Values estimated by a neural network for real and hypothetical materials (not calculations):

When InGaTeO6 in P4_2nm is calculated with ML-r2SCAN meta-GGA, the r2SCAN-calculated ε_inf is 4.2.
When Tb7As3S6 in C2/m is calculated with ML-r2SCAN meta-GGA, the bulk elastic modulus is 68 GPa.
When the CaSbCoO5(001) surface in Pbca (from the bulk band edges) is calculated with ML-HSE06 hybrid DFT, the ionization potential is 7.4 eV.
When the (101) surface of Cs3BAs2 in C2/c (from the bulk band edges) is calculated with ML-r2SCAN+rVV10, the ionization potential is 2.8 eV.
When Y2Ga3B5Pt15W in Cm is calculated with ML-r2SCAN meta-GGA, the plasma frequency is 2.7 eV.
We ran ML-r2SCAN+rVV10 on InGe4I2Br9 in C2/m and found that its formation energy per atom is -0.6 eV atom⁻¹.
When Zr7P8 in P-1 is calculated with ML-r2SCAN+rVV10, the modulus of rigidity (G) is 78 GPa.
We ran ML-r2SCAN+rVV10 on P4/nmm SrHBr(001) on I-42d CuGaSe2(110), fit 3 (remark: this method failed a lab check) and found that its work of separation per unit area is 0.2 J/m².
When TaS2Br2 in P-1 is calculated with ML-r2SCAN+rVV10 (remark: without LO-TO splitting), the highest Γ-point phonon frequency is 566 cm^-1.
We ran ML-r2SCAN meta-GGA on the interchange of one In atom and one Ti atom in indium titanate (In2TiO5) in Pnma (charge: 0) and found that its swap energy ΔE_swap for two nearby atoms is 1.9 eV.
When Nb3Ba on amorphous Al2O3 is calculated with ML-r2SCAN meta-GGA (remark: a learned potential made the glass), the W_sep (unrelaxed) is 1.9 J/m².
When Mn at infinite dilution in β-wolfram is calculated with ML-r2SCAN meta-GGA, the solution enthalpy referenced to the pure solute element is 0.5 eV.